# Neural-network predictions for possibly hypothetical materials (not calculations)

ML-r²SCAN with hybrid band edges gives the Y0.5Zr0.5O1.5N0.17/Ge interface (remark: a learned potential made the glass; this method failed a lab check) an electron barrier of 2.16 eV.
ML-r²SCAN predicts that Y2C on GaP(001) has an interface energy of -1.57 J/m².
ML-r²SCAN gives Yb4OBr6 (P63mc) an electronic permittivity of 4.47.
ML-r²SCAN+rVV10 predicts that a stack of two CuSe2Cl monolayers (remark: this method failed a lab check) has a work of separation of 0.284 J/m².